At the ML-r2SCAN level, the (100) surface of Ga2 Hf1 In1 (space group I-4m2, #119) shows an electron work function of 4.16 eV.

At the ML-r²SCAN with HSE06 band edges level, the Os/3C-SiC(110) interface (remark: this method failed a lab check) shows an electron injection barrier of 0.68 eV.

At the ML-r2SCAN level, a V_{B} (q = 0) center in beta-BaB4O7 (B-rich) shows a formation energy of 9.88 eV.

At the ML-r²SCAN+rVV10 level, Cs3Mg2CdCl9 (space group P21) shows a hole effective mass m_h* of 3.6 m_0.